Machine-learning estimates, not calculations

{"formula": "α-Al2O3", "case": "La on Al's site next to Mn on Al's site", "xc": "ML-HSE06", "complex binding energy for total charge 0 [eV]": 0.43}
{"formula": "SiC", "sg": "P63mc", "case": "substitutional Cu on the C sublattice diffusing with a C vacancy, q = +1, 4H", "xc": "ML-estimated r2SCAN", "activation energy for migration [eV]": 4.1}
{"formula": "o-HfO2", "sg": "Pca21", "case": "Fe on Hf's site next to La on Hf's site", "xc": "ML-HSE06", "binding energy for Fe_Hf(+1) + La_Hf(+1) → Fe_Hf–La_Hf(+2) [eV]": 0.34}
{"formula": "monoclinic ZrO2", "case": "Zr-site Al with an adjacent Zr vacancy [-5]", "xc": "ML-estimated r2SCAN", "migration enthalpy [eV]": 2.2}